Machine-learning estimates for known or invented materials.

When Y5Sc2S8 [Immm] is calculated with ML-HSE06, the estimated E_g is 0.00 eV. We ran ML-r2SCAN on the (023) TaV2N5 surface [Cmcm] and found that its surface energy is 0.97 J m-2.